The following values are all machine-learning estimates of the named functional's results, rather than calculations or measurements. Some random noise has been added.

Note that the ML-estimated r2SCAN relaxed work of adhesion for Cu (001)/RuB2 (110) with 3/4 ML of N between film and substrate (remark: not checked against measurements) is about 1.9 J m⁻².
Using ML-estimated r²SCAN+rVV10, we find that the relaxed work of adhesion for the Mo (110)/B-terminated TiB2 (0001) stack with a sheet density of 8.7e14 S atoms per cm² between the layers (remark: this method has passed no lab check, and failed one on pairs that react) is 0.9 J m⁻².
Evaluating the work of adhesion (energy per area to part the interface into relaxed surfaces, leaving the impurity where the energy is lower) for W (110) in contact with AlF3 (01-12) across an interface containing Cl at an areal density of 8.3 nm^-2 (remark: not checked against measurements) with ML-estimated r2SCAN gives 0.1 J m⁻².
The work of separation (relaxed, with the impurity staying on whichever surface gives the lower energy) for Ga (010) on NaF (001) with 2.9 atoms of F per square nanometre trapped beneath the film (remark: this method failed a lab check: a work of adhesion's change between two substrates), according to ML-estimated r²SCAN+rVV10, is 0.53 J m⁻².
At the ML-estimated r2SCAN level, the work of separation (relaxed, with the impurity staying on whichever surface gives the lower energy) for YF3 (010) covered first with 5.4 atoms/nm² of C and then with Zn (0001) (remark: not checked against measurements) is 0.2 J m⁻².
According to ML-estimated r2SCAN, the relaxed separation energy per unit area for Ta (110) bonded to baddeleyite-type HfO2 (-111) with a sheet density of 4.6e14 B atoms per cm² in between (remark: not checked against measurements) equals about 1.5 J m⁻².
We report the ML-estimated r²SCAN+rVV10 separation energy per unit area (after relaxation, impurity kept on the side that minimizes the energy) for Ag (111) in contact with B-terminated VB2 (0001) across an interface containing 11.1 atoms/nm² of B (remark: this method has passed no lab check, and failed one on pairs that react) as about 2.1 J m⁻².
We consider ε-TaN-type TaN (11-20) covered first with B at a coverage of 0.21 ML and then with CoAl (110) (remark: not checked against measurements), for which the ML-estimated r2SCAN relaxed interfacial work of separation is 1.76 J m⁻².
